# Properties predicted by machine learning for possibly hypothetical materials (not first-principles results)

compound	symmetry	theory	result
Hf1 P1 Rb1 S5	P-1	ML-r2SCAN+rVV10	effective mass of a hole (m*h) 2.72 m_0
B16 O28 Sn3 Sr1	Pm	ML-DFT-r2SCAN	effective mass of a hole (m*h) 3.7 m_0
MgCdP4	F222	ML-DFT-r2SCAN	effective mass of a hole (m*h) 0.80 m_0
Br2 C6 F11 N1 Tc1	P4mm	ML-r2SCAN+rVV10	effective mass of a hole (m*h) 13.6 m_0
Po3 Si1 Ti1	R-3	ML-r2SCAN+rVV10	effective mass of a hole (m*h) 0.69 m_0
Fe8 Li2 Na3 O24 Ta3	P1	ML-DFT-r2SCAN	effective mass of a hole (m*h) 6.3 m_0
BaLaAgS3	Cmcm	ML-r2SCAN+rVV10	effective mass of a hole (m*h) 1.33 m_0
Mg14CoMnO16	P4/mmm	ML-r2SCAN+U	effective mass of a hole (m*h) 4.8 m_0
Mg4Ta2Pb3O12	Cm	ML-DFT-r2SCAN	effective mass of a hole (m*h) 1.22 m_0
Ca5UN5	C2/m	ML-r2SCAN+rVV10	effective mass of a hole (m*h) 5.9 m_0
F9 Ni2 Rb1 Zr1	Pm	ML-r2SCAN+U	effective mass of a hole (m*h) 21.5 m_0
Mg2InBr8	Cm	ML-r2SCAN+U+rVV10	effective mass of a hole (m*h) 4.4 m_0
La2GeTe	I-42d	ML-r2SCAN, without spin-orbit coupling, averaged at 300 K, over all directions	average effective mass of holes 0.66 m_0
C19 Cl2 F12 O2 S1	P-1	ML-r2SCAN+rVV10	effective mass of a hole (m*h) 7.6 m_0
Ra4SrAu2O8	P-1	ML-DFT-r2SCAN	effective mass of a hole (m*h) 2.36 m_0
H27C15N5O9	P-1	ML-r2SCAN+rVV10	effective mass of a hole (m*h) 12.7 m_0
C3H2AgN3O3	P21/c	ML-DFT-r2SCAN	effective mass of a hole (m*h) 7.6 m_0
B16 Ba7 Ge8 S48 Sr1	P1	ML-DFT-r2SCAN	effective mass of a hole (m*h) 5.1 m_0
Na2CrU2O6	C2/m	ML-DFT-r2SCAN	effective mass of a hole (m*h) 10.2 m_0
Cd2Sn2PdSe2O11	P-4m2	ML-r2SCAN+rVV10	effective mass of a hole (m*h) 5.2 m_0
LaAl3O6	C2/c	ML-r2SCAN+rVV10	effective mass of a hole (m*h) 2.65 m_0
As3 O8 Rb1	P-3	ML-DFT-r2SCAN	effective mass of a hole (m*h) 3.8 m_0
Ba1 Cu2 O3	Immm	ML-r2SCAN+U	effective mass of a hole (m*h) 1.01 m_0
Ag1 H3 I6 Na2	P213	ML-r2SCAN+rVV10	effective mass of a hole (m*h) 3.3 m_0